Estimated by a model fitted to DFT

monoclinic gallium sesquioxide, Ga-site La paired with O-site N; ML-HSE; binding energy (positive if they attract) (La_Ga(0) + N_O(+3) → La_Ga–N_O(+3)): -0.09 eV
wurtzite gallium mononitride (P63mc, No. 186), Ga-site Mn paired with Ga-site P; ML-estimated HSE; binding energy (positive if they attract) (Mn_Ga(-1) + P_Ga(+2) → Mn_Ga–P_Ga(+1)): 1.15 eV
wurtzite beryllium monoxide (P63mc, No. 186), Be-site B paired with the Li interstitial; estimated HSE; binding energy (positive if they attract) (B_Be(+1) + Li_i(+1) → B_Be–Li_i(+2)): -0.75 eV
quartz-type germanium(IV) oxide, Ge-site Zn paired with an O vacancy; estimated HSE; binding energy (positive if they attract) (Zn_Ge(-2) + v_O(+2) → Zn_Ge–v_O(0)): 3.76 eV
beta-Si3N4 (P63/m), C on Si's site next to Zr on Si's site; ML-estimated HSE; binding energy (positive if they attract) (between neutral defects): 0.73 eV
2H-tungsten(IV) sulfide, S-site Se paired with the Cl interstitial; estimated HSE; binding energy (positive if they attract) (Fermi level at the valence band's top): 0.08 eV
C (Fd-3m), H on C's site next to Pd on C's site; estimated HSE; binding energy (positive if they attract) (H_C(-1) + Pd_C(+1) → H_C–Pd_C(0)): 5.71 eV
wurtzite zinc monoxide (P63mc, No. 186), Zn-site Ba paired with Zn-site Si; surrogate HSE; binding energy (positive if they attract) (Fermi level at mid-gap): 0.23 eV
monoclinic hafnium(IV) oxide (P21/c, No. 14), O-site I paired with the H interstitial; estimated HSE; binding energy (positive if they attract) (I_O(-1) + H_i(-1) → I_O–H_i(-2)): 0.38 eV
zinc-blende gallium monoarsenide, Ga-site Lu paired with As-site Si; surrogate HSE; binding energy (positive if they attract) (Lu_Ga(0) + Si_As(-1) → Lu_Ga–Si_As(-1)): -0.12 eV
hexagonal La2O3 (P-3m1), Na on La's site next to Zr on La's site; surrogate HSE; binding energy (positive if they attract) (between neutral defects): 3.99 eV
diamond cubic elemental silicon, substitutional Ag impurity paired with the Ni interstitial; estimated HSE; binding energy (positive if they attract) (Fermi level at the conduction band's bottom): 0.87 eV
calcium difluoride (Fm-3m, No. 225), Ca-site C paired with a Ca vacancy; estimated HSE; binding energy (positive if they attract) (Fermi level at the conduction band's bottom): -1.6 eV
4H-carborundum, C-site P paired with a Si vacancy; surrogate HSE; binding energy (positive if they attract) (Fermi level at the conduction band's bottom): 3.77 eV
zinc-blende InP (F-43m), Ag on In's site next to interstitial O; surrogate HSE; binding energy (positive if they attract) (Ag_In(-2) + O_i(0) → Ag_In–O_i(-2)): -0.01 eV
zinc-blende Si0.5Ge0.5 (F-43m, No. 216), Ge-site Pt paired with the Na interstitial, atomically ordered alloy; ML-estimated HSE; binding energy (positive if they attract) (Pt_Ge(-2) + Na_i(+1) → Pt_Ge–Na_i(-1)): 0.87 eV